| Compound | Space group | Method | Energy of formation [eV/atom] |
|---|---|---|---|
| Ce3 Cs2 La3 Se12 Tl4 | P6_3mc, No. 186 | ML-r2SCAN+rVV10 | -1.75 |